Rough figures, taken from calculations and perturbed at random.

When V_Zn-mediated Mg_Zn diffusion in ZnO (q = -2) is treated with approximate r²SCAN, the energy of the highest saddle point for an impurity jump is about 0.6 eV.
Approximate r²SCAN puts the energy of the highest saddle point for an impurity jump for V_O-mediated C_O diffusion in Al2O3 (C2/m, θ-phase, q = -2) (remark: At the highest saddle the closed shell isn't the lowest electronic state) at about 2.7 eV.
Estimated energy of the highest saddle point for an impurity jump for V_Ta-mediated Zn_Ta diffusion in TaC (Fm-3m, rock-salt) (remark: The lowest form has the vacancy as far from the guest as the definition allows, so they may repel, and be kept together only by the definition) (approximate r²SCAN): about 1.1 eV.
For a system consisting of V_O-mediated F_O diffusion in Al2O3 (C2/m, θ-phase, q = +3) (remark: The guest and the vacancy have formal charges of one sign, so they may repel, and be kept together only by the definition), the approximate HSE06 energy of the highest saddle point for an impurity jump is 1.5 eV.
We report the approximate r²SCAN energy of the highest saddle point for an impurity jump for V_O-mediated N_O diffusion in SnO2 (P42/mnm, rutile, q = +1) as about 2.2 eV.
The approximate HSE06 result for the energy of the highest saddle point for an impurity jump of V_O-mediated Cl_O diffusion in TiO2 (P42/mnm, rutile, q = +3) is 0.22 eV.
If you need the energy of the highest saddle point for an impurity jump for V_C-mediated B_C diffusion in SiC (P63mc, 4H, q = +1), approximate HSE06 gives about 3.7 eV.
The approximate r²SCAN energy of the highest saddle point for an impurity jump for As migration by the vacancy mechanism in GaP (F-43m, zinc-blende, on P's site, paired with a vacancy of P, charge +1) is about 2.7 eV.
The predicted energy of the highest saddle point for an impurity jump for V_Ca-mediated Mg_Ca diffusion in CaF2 (Fm-3m, fluorite-type, q = -2), using approximate HSE06, is about 1.61 eV.
Within the approximate HSE06 approximation, the energy of the highest saddle point for an impurity jump for V_O-mediated F_O diffusion in La2O3 (P-3m1, hexagonal, q = +1) (remark: At the highest saddle the closed shell isn't the lowest electronic state; In r2SCAN a state with 2 unpaired electrons is lower at the lowest form or the saddle, and no path was calculated in it) takes the value 2.3 eV.
For V_O-mediated C_O diffusion in GeO2 (P42/mnm, rutile, q = 0, unpaired electrons: 2) (remark: In HSE06 the form with 0 unpaired electrons is 0.08 eV lower, and its own barrier is 2.84 eV), the energy of the highest saddle point for an impurity jump expected from approximate HSE06 is 2.82 eV.
The entry for V_O-mediated Cl_O diffusion in BeO (P63mc, wurtzite, q = +1) (remark: At the highest saddle the closed shell isn't the lowest electronic state) records the approximate r²SCAN energy of the highest saddle point for an impurity jump as about 4.7 eV.
This section concerns N migration by the vacancy mechanism in LiTaO3 (R3c, rhombohedral, on O's site, paired with a vacancy of O, charge +1), whose energy of the highest saddle point for an impurity jump in approximate r²SCAN is about 2.23 eV.
The approximate HSE06 data give the energy of the highest saddle point for an impurity jump for Cu migration by the vacancy mechanism in ZnTe (F-43m, zinc-blende, on Zn's site, paired with a vacancy of Zn, charge -2, unpaired electrons: 1) (remark: At the lowest form or the saddle a carrier is only weakly bound, and spreads over much of the supercell) as 0.9 eV.
